At the ML-r2SCAN + spin-orbit coupling level, CdSbPO6 (space group P-31c, No. 163) shows an Eg (r2SCAN+SOC) of 3.15 eV.